## Y4Zn3Al [No. 25]
ML-r²SCAN results
position of the lowest plasmon resonance: 12.9 eV

## Cd2TeS [No. 115]
ML-r2SCAN+rVV10 results
energy separation to the next conduction band: 2.19 eV